Approximate values: calculated results with some random noise added.

Applied to Hf on In's site next to N on O's site in bixbyite In2O3 (Ia-3), approximate r²SCAN gives the ΔE relative to the closest pair (lowest found, q = 0, d = 3.83 Å) as 0.1 eV.
We report the approximate r²SCAN ΔE relative to the closest pair (lowest found, q = -2, d = 4.18 Å) for a N–Y defect pair (N_O–Y_Hf) in HfO2 (Pca21, no. 29) as -0.30 eV.
Within the approximate r²SCAN approximation, the ΔE relative to the closest pair (lowest found, q = -1, d = 4.04 Å) for a N–Ti defect pair (N_O–Ti_Hf) in HfSiO4 (I41/amd, no. 141) takes the value 0.7 eV.
Using approximate r²SCAN, we find that the ΔE relative to the closest pair (lowest found, q = 0, d = 3.98 Å) for a F–Ta defect pair (F_S–Ta_Mo) in molybdenite (MoS2) (P63/mmc, no. 194) is 0.4 eV.
If you need the ΔE relative to the closest pair (lowest found, q = -2, d = 3.74 Å) for Li on Ga's site next to P on N's site in wurtzite GaN (P63mc) (remark: Li_Ga–P_N can rearrange into a lower defect), approximate r²SCAN gives 0.10 eV.
According to approximate r²SCAN, the ΔE relative to the closest pair (lowest found, q = -1, d = 4.74 Å) for a N–O defect pair (N_S–O_S) in tungstenite (WS2) (P63/mmc, no. 194) equals about 0.27 eV.
